Task: estimate the ML-r2SCAN+rVV10 with HSE06 band edges result for CdCN<sub>2</sub> (01-12) (R-3m) grown on AlInAs<sub>2</sub> (100) (P-4m2) [zincblende (110)].
Answer: valence band offset ΔE<sub>v</sub> (positive if lower in the substrate) -1.3 eV

Task: estimate the ML-r2SCAN+rVV10 with HSE06 band edges result for YTaO<sub>4</sub> (001) (P2/c) grown on RuSb<sub>2</sub> (110) (Pnnm).
Answer: valence band offset ΔE<sub>v</sub> (positive if lower in the substrate) -3.7 eV

Task: estimate the ML-r2SCAN+rVV10 with HSE06 band edges result for LiI (100) (Fm-3m) grown on KNbO<sub>3</sub> (010) (Amm2).
Answer: valence band offset ΔE<sub>v</sub> (positive if lower in the substrate) 2.0 eV

Task: estimate the ML-r2SCAN+rVV10 with HSE06 band edges result for SnO (001) (P4/nmm) grown on La<sub>2</sub>Pd<sub>2</sub>O<sub>5</sub> (110) (P4<sub>2</sub>/m).
Answer: valence band offset ΔE<sub>v</sub> (positive if lower in the substrate) 1.2 eV

Q: What does ML-r2SCAN+rVV10 with HSE06 band edges give for ZnS (110) (F-43m) grown on HgCdTe<sub>2</sub> (100) (P-4m2) [zincblende (110)]?
A: The valence band offset ΔE<sub>v</sub> (positive if lower in the substrate) is -1.2 eV.

Task: estimate the ML-r2SCAN+rVV10 with HSE06 band edges result for Pnnm CaCl2(100) on Pmc21 AlTlN2(100) [wurtzite (11-20)].
Answer: valence band offset ΔE<sub>v</sub> (positive if lower in the substrate) -1.8 eV

Q: What does ML-r2SCAN+rVV10 with HSE06 band edges give for LiCl (100) (Fm-3m) grown on SrHfO<sub>3</sub> (010) (Pnma)?
A: The valence band offset ΔE<sub>v</sub> (positive if lower in the substrate) is -0.3 eV.

Task: estimate the ML-r2SCAN+rVV10 with HSE06 band edges result for MoS<sub>2</sub> (0001) (P6<sub>3</sub>/mmc) grown on LiCl (100) (Fm-3m).
Answer: valence band offset ΔE<sub>v</sub> (positive if lower in the substrate) 2.2 eV

Task: estimate the ML-r2SCAN+rVV10 with HSE06 band edges result for HfO<sub>2</sub> (100) (P4<sub>2</sub>/nmc) grown on GaAs (100) (F-43m), coincidence cell 4.
Answer: valence band offset ΔE<sub>v</sub> (positive if lower in the substrate) -3.9 eV

Task: estimate the ML-r2SCAN+rVV10 with HSE06 band edges result for LaNbO<sub>4</sub> (110) (C2/c) grown on MgAl<sub>2</sub>C<sub>2</sub> (0001) (P-3m1).
Answer: valence band offset ΔE<sub>v</sub> (positive if lower in the substrate) -3.6 eV

Task: estimate the ML-r2SCAN+rVV10 with HSE06 band edges result for BaMg<sub>2</sub>Bi<sub>2</sub> (0001) (P-3m1) grown on InP (111)A (F-43m), coincidence cell 2.
Answer: valence band offset ΔE<sub>v</sub> (positive if lower in the substrate) 0.8 eV

Q: What does ML-r2SCAN+rVV10 with HSE06 band edges give for SnF<sub>4</sub> (001) (I4/mmm) grown on IrP<sub>3</sub> (100) (Im-3)?
A: The valence band offset ΔE<sub>v</sub> (positive if lower in the substrate) is -5.4 eV.

Task: estimate the ML-r2SCAN+rVV10 with HSE06 band edges result for sulvanite-type Cu₃VSe₄(110) covered by rhombohedral LiCoO₂(0001).
Answer: valence band offset ΔE<sub>v</sub> (positive if lower in the substrate) -1.1 eV

Task: estimate the ML-r2SCAN+rVV10 with HSE06 band edges result for ZnSe (110) (F-43m) grown on InSe (0001) (P6<sub>3</sub>/mmc), coincidence cell 2.
Answer: valence band offset ΔE<sub>v</sub> (positive if lower in the substrate) -0.5 eV

Task: estimate the ML-r2SCAN+rVV10 with HSE06 band edges result for LaOF (100) (P4/nmm) grown on TbPO<sub>4</sub> (100) (I4<sub>1</sub>/amd) (remark: 4f levels left out).
Answer: valence band offset ΔE<sub>v</sub> (positive if lower in the substrate) 1.0 eV

Task: estimate the ML-r2SCAN+rVV10 with HSE06 band edges result for AlInN<sub>2</sub> (100) (Pmc2<sub>1</sub>) [wurtzite (11-20)] grown on NaN<sub>3</sub> (11-20) (R-3m).
Answer: valence band offset ΔE<sub>v</sub> (positive if lower in the substrate) 1.6 eV

Task: estimate the ML-r2SCAN+rVV10 with HSE06 band edges result for CaS (100) (Fm-3m) grown on AlInP<sub>2</sub> (100) (P-4m2) [zincblende (110)].
Answer: valence band offset ΔE<sub>v</sub> (positive if lower in the substrate) -1.1 eV

Task: estimate the ML-r2SCAN+rVV10 with HSE06 band edges result for P21/c NdSe2(10-2) on P42/mnm MnF2(101) (remark: 4f levels left out).
Answer: valence band offset ΔE<sub>v</sub> (positive if lower in the substrate) 2.5 eV

Task: estimate the ML-r2SCAN+rVV10 with HSE06 band edges result for F-43m CuCl(100) on F-43m ZnS(100), fit 2.
Answer: valence band offset ΔE<sub>v</sub> (positive if lower in the substrate) 1.0 eV

Task: estimate the ML-r2SCAN+rVV10 with HSE06 band edges result for KF (100) (Fm-3m) grown on Al<sub>5</sub>C<sub>3</sub>N (0001) (P6<sub>3</sub>/mmc).
Answer: valence band offset ΔE<sub>v</sub> (positive if lower in the substrate) -5.3 eV

Q: What does ML-r2SCAN+rVV10 with HSE06 band edges give for LuVO<sub>4</sub> (100) (I4<sub>1</sub>/amd) grown on BaSnO<sub>3</sub> (110) (Pm-3m), coincidence cell 4?
A: The valence band offset ΔE<sub>v</sub> (positive if lower in the substrate) is -0.5 eV.

Task: estimate the ML-r2SCAN+rVV10 with HSE06 band edges result for P63mc ZnO(0001)A on C2/m HgCdO2(100).
Answer: valence band offset ΔE<sub>v</sub> (positive if lower in the substrate) -0.4 eV

Q: What does ML-r2SCAN+rVV10 with HSE06 band edges give for P42/nmc Zn3P2(001) on I-43m Ca4Al6O13(100)?
A: The valence band offset ΔE<sub>v</sub> (positive if lower in the substrate) is 3.9 eV.

Task: estimate the ML-r2SCAN+rVV10 with HSE06 band edges result for GeS (001) (Pnma) grown on CdCN<sub>2</sub> (01-12) (R-3m), coincidence cell 2.
Answer: valence band offset ΔE<sub>v</sub> (positive if lower in the substrate) 0.7 eV

Q: What does ML-r2SCAN+rVV10 with HSE06 band edges give for ScF<sub>3</sub> (110) (Pm-3m) grown on BaO (100) (Fm-3m)?
A: The valence band offset ΔE<sub>v</sub> (positive if lower in the substrate) is -6.2 eV.

Q: What does ML-r2SCAN+rVV10 with HSE06 band edges give for Pr<sub>2</sub>O<sub>2</sub>S (0001) (P-3m1) grown on MgAl<sub>2</sub>O<sub>4</sub> (100) (Fd-3m) (remark: 4f levels left out)?
A: The valence band offset ΔE<sub>v</sub> (positive if lower in the substrate) is 1.9 eV.

Q: What does ML-r2SCAN+rVV10 with HSE06 band edges give for BeTe (110) (F-43m) grown on Ca<sub>3</sub>V<sub>2</sub>O<sub>8</sub> (100) (C2/m), coincidence cell 2?
A: The valence band offset ΔE<sub>v</sub> (positive if lower in the substrate) is 3.7 eV.

Q: What does ML-r2SCAN+rVV10 with HSE06 band edges give for ThOS (001) (P4/nmm) grown on LaNbO<sub>4</sub> (010) (C2/c)?
A: The valence band offset ΔE<sub>v</sub> (positive if lower in the substrate) is 2.0 eV.

Q: What does ML-r2SCAN+rVV10 with HSE06 band edges give for Si<sub>3</sub>N<sub>4</sub> (10-10) (P6<sub>3</sub>/m) grown on Rb<sub>2</sub>O (110) (Fm-3m)?
A: The valence band offset ΔE<sub>v</sub> (positive if lower in the substrate) is -0.5 eV.

Task: estimate the ML-r2SCAN+rVV10 with HSE06 band edges result for HfZrO<sub>4</sub> (001) (P2<sub>1</sub>) [ferroelectric hafnia (100)] grown on TiS<sub>3</sub> (001) (P2<sub>1</sub>/m).
Answer: valence band offset ΔE<sub>v</sub> (positive if lower in the substrate) -2.4 eV

Q: What does ML-r2SCAN+rVV10 with HSE06 band edges give for SrIn<sub>2</sub>P<sub>2</sub> (0001) (P6<sub>3</sub>/mmc) grown on GaAs (111)A (F-43m), coincidence cell 3?
A: The valence band offset ΔE<sub>v</sub> (positive if lower in the substrate) is 0.4 eV.

Task: estimate the ML-r2SCAN+rVV10 with HSE06 band edges result for Pna21 ZnSiN2(010) on Fm-3m MnSe(100).
Answer: valence band offset ΔE<sub>v</sub> (positive if lower in the substrate) -1.9 eV